Calculated results with some random noise added

baddeleyite-type HfO2, substitutional W impurity at the Hf site adjacent to a native O interstitial | approximate hybrid DFT (HSE06) | complex binding energy (energy cost of separating the pair) for (W_Hf-O_i)^{•••} from W_Hf^{••} + O_i^{•} -0.74 eV